Rough figures, taken from calculations and perturbed at random.

For the metastable charge-state transition level (2-/3-) under the CBM for a nearest-neighbor $\mathrm{V_{As}}$–$\mathrm{Cu_{Ga}}$ pair in GaAs (remark: the host may rearrange around Cu_Ga–v_As(-3)), the approximate HSE06 hybrid DFT value is about 0.49 eV.
The approximate HSE06 hybrid DFT data give the metastable charge-state transition level (2+/+) under the CBM for Hf on Si's site next to a vacancy of O in alpha-quartz SiO2 (P3221) (remark: Hf_Si–v_O(+2) may not be converged) as about 3.95 eV.
This section concerns a nearest-neighbor $\mathrm{Sc_{Zr}}$–$\mathrm{C_{O}}$ pair in monoclinic ZrO$_{2}$ (P2$_{1}$/c, No. 14), whose metastable charge-state transition level (+/0) under the CBM in approximate HSE06 hybrid DFT is 1.5 eV.
With the approximate HSE06 hybrid DFT functional, the metastable charge-state transition level (2+/+) under the CBM for a nearest-neighbor $\mathrm{Sb_{Ge}}$–$\mathrm{As_{Ge}}$ pair in Ge works out to 0.2 eV.
As for Li on Be's site next to a vacancy of O in wurtzite BeO (P63mc) (remark: Li_Be–v_O(-3) is lower with its parts further apart), the metastable charge-state transition level (2-/3-) under the CBM with approximate HSE06 hybrid DFT comes out at 0.5 eV.
This section concerns a nearest-neighbor $\mathrm{In_{Ga}}$–$\mathrm{F_{N}}$ pair in GaN, whose metastable charge-state transition level (+/0) under the CBM in approximate HSE06 hybrid DFT is 1.2 eV.
Density functional theory with approximate HSE06 hybrid DFT puts the metastable charge-state transition level (0/-) under the CBM for Mg on C's site next to interstitial C in C (Fd-3m) (remark: Mg_C–C_i(0) has rearranged away from the named sites) at about 1.9 eV.
In this work, the metastable charge-state transition level (0/-) under the CBM for a nearest-neighbor $\mathrm{V_{As}}$–$\mathrm{Si_{As}}$ pair in GaAs at the approximate HSE06 hybrid DFT level is about -0.4 eV.
With approximate HSE06 hybrid DFT, the metastable charge-state transition level (3-/4-) under the CBM for a nearest-neighbor $\mathrm{Y_{Hf}}$–$\mathrm{Ta_{Hf}}$ pair in ZrHfO$_{4}$ (Pc, No. 7, long-range-ordered alloy) (remark: some electrons of Ta_Hf–Y_Hf(-4) may be the host's own) is about 1.09 eV.
